# Values estimated by a neural network for real and hypothetical materials (not first-principles results)

With ML-DFT-HSE06, we obtain for an oxygen-on-fluorine substitution in SrTaF$_{7}$ [P2$_{1}$/m] (remark: further charges may be stable) a transition level above valence band (+1/0) of 1.74 eV. Calculations on a lanthanum-on-calcium substitution in orthorhombic KCaF$_{3}$ [Pnma] with ML-r2SCAN with HSE06 band edges (remark: further charges may be stable) yield a transition level above valence band (+1/0) of 8.26 eV. With ML-r2SCAN with HSE06 band edges, we obtain for interstitial O in K4U5O15(TeO3)2 [P-1] (remark: further charges may be stable) a transition level above valence band (+1/0) of 1.01 eV. Calculations on an aluminum-on-magnesium substitution in Mg$_{2}$SiSe$_{4}$ [Pnma] with ML-r2SCAN with HSE06 band edges (remark: further charges may be stable) yield a transition level above valence band (+1/0) of 2.49 eV. With ML-DD-RSH-CAM, we obtain for As on Se's site in SrSe2 [C2/c] (remark: further charges may be stable) a transition level above valence band (+1/0) of 0.37 eV. Calculations on the oxygen vacancy in YSbO$_{2}$S [P2$_{1}$/m] with ML-DD-RSH-CAM (remark: further charges may be stable) yield a transition level above valence band (+1/0) of 1.58 eV. With ML-DD-RSH-CAM, we obtain for a silicon-on-aluminum substitution in ScAl$_{3}$C$_{3}$ [P6$_{3}$/mmc] (remark: further charges may be stable) a transition level above valence band (+1/0) of 0.74 eV. Calculations on the phosphorus vacancy in GeP$_{2}$ [Pnma] with ML-DD-RSH-CAM (remark: further charges may be stable) yield a transition level above valence band (+1/0) of 0.40 eV. With ML-r2SCAN with HSE06 band edges, we obtain for Cr on Li's site in LiSrLa3FeO8 [Amm2] (remark: further charges may be stable) a transition level above valence band (+1/0) of 2.78 eV. With ML-DFT-HSE06, we obtain for interstitial Be in Na2HgSe2 [I4/mmm] (remark: further charges may be stable) a transition level above valence band (+1/0) of 1.48 eV. With ML-r2SCAN with HSE06 band edges, we obtain for an oxygen antisite on the bromine site in Pb$_{2}$(BO$_{3}$)Br [P321] (remark: further charges may be stable) a transition level above valence band (+1/0) of 0.95 eV. With ML-r2SCAN with HSE06 band edges, we obtain for an aluminum-on-zinc substitution in ZnSb$_{2}$O$_{4}$ [P4$_{2}$/mbc] (remark: further charges may be stable) a transition level above valence band (+1/0) of 3.46 eV. With ML-DFT-HSE06, we obtain for lithium at an interstitial site in AgHg$_{2}$InS$_{4}$ [I$\bar{4}$2m] (remark: further charges may be stable) a transition level above valence band (+1/0) of 0.88 eV. With ML-r2SCAN with HSE06 band edges, we obtain for a zinc-on-cadmium substitution in Cd$_{3}$SiO$_{5}$ [P4/nmm] (remark: further charges may be stable) a transition level above valence band (+1/0) of 0.65 eV. Calculations on interstitial Ga in Al2Ga3Si2H3O13 [P-1] with ML-DD-RSH-CAM (remark: further charges may be stable) yield a transition level above valence band (+1/0) of 7.21 eV. Calculations on Ti on Al's site in Al4B6O15 [R3] with ML-DD-RSH-CAM (remark: further charges may be stable) yield a transition level above valence band (+1/0) of 4.70 eV. With ML-DFT-HSE06, we obtain for a bromine-on-selenium substitution in Rb$_{2}$GeSe$_{3}$ [P$\bar{1}$] (remark: further charges may be stable) a transition level above valence band (+1/0) of 1.54 eV. Calculations on Ge on S's site in AgGaGeS4 [P1] with ML-r2SCAN+rVV10 with HSE06 band edges (remark: further charges may be stable) yield a transition level above valence band (+1/0) of 1.03 eV. Calculations on a bromine-on-sulfur substitution in CsDyS$_{4}$ [P4/nbm] with ML-DD-RSH-CAM (remark: further charges may be stable; 4f levels left out) yield a transition level above valence band (+1/0) of 0.88 eV. With ML-DFT-HSE06, we obtain for Co on Zn's site in AgZnPO4 [P21/c] (remark: further charges may be stable) a transition level above valence band (+1/0) of 0.45 eV. Calculations on the tellurium vacancy in Rb$_{2}$Te$_{3}$ [Cmc2$_{1}$] with ML-DD-RSH-CAM (remark: further charges may be stable) yield a transition level above valence band (+1/0) of 0.49 eV. Calculations on a sulfur-on-arsenic substitution in MgAs$_{4}$ [P4$_{1}$2$_{1}$2] with ML-DFT-HSE06 (remark: further charges may be stable) yield a transition level above valence band (+1/0) of 1.01 eV. Calculations on an aluminum-on-magnesium substitution in MgZnS$_{2}$ [Pmc2$_{1}$] with ML-r2SCAN with HSE06 band edges (remark: further charges may be stable) yield a transition level above valence band (+1/0) of 3.82 eV. Calculations on a neodymium-on-cadmium substitution in MgCd$_{3}$Te$_{4}$ [P$\bar{4}$3m] with ML-DFT-HSE06 (remark: further charges may be stable; 4f levels left out) yield a transition level above valence band (+1/0) of 2.01 eV. With ML-DD-RSH-CAM, we obtain for the phosphorus vacancy in InP [P6$_{3}$mc] (remark: further charges may be stable) a transition level above valence band (+1/0) of 1.08 eV. Calculations on a scandium-on-phosphorus substitution in Ba$_{2}$(PO$_{4}$)I [Pbca] with ML-r2SCAN with HSE06 band edges (remark: further charges may be stable) yield a transition level above valence band (+1/0) of 0.78 eV. With ML-DFT-HSE06, we obtain for a carbon-on-arsenic substitution in BaGe$_{2}$As$_{2}$ [P4$_{2}$mc] (remark: further charges may be stable) a transition level above valence band (+1/0) of 0.01 eV. With ML-r2SCAN with HSE06 band edges, we obtain for Br on S's site in NaCuTiS3 [Pnma] (remark: further charges may be stable) a transition level above valence band (+1/0) of 0.74 eV. With ML-r2SCAN with HSE06 band edges, we obtain for a niobium-on-titanium substitution in HfTi$_{7}$V$_{14}$P$_{2}$O$_{56}$ [C2/c] (remark: further charges may be stable) a transition level above valence band (+1/0) of 3.14 eV. Calculations on the oxygen vacancy in SrZrV$_{2}$O$_{8}$ [I$\bar{4}$m2] with ML-r2SCAN with HSE06 band edges (remark: further charges may be stable) yield a transition level above valence band (+1/0) of 3.82 eV. Calculations on Sr on Ag's site in AgCuZnSiSe4 [I-4] with ML-DD-RSH-CAM (remark: further charges may be stable) yield a transition level above valence band (+1/0) of 1.99 eV. With ML-r2SCAN+rVV10 with HSE06 band edges, we obtain for a nickel-on-magnesium substitution in MgCdTe$_{2}$ [Pmn2$_{1}$] (remark: further charges may be stable) a transition level above valence band (+1/0) of 0.13 eV.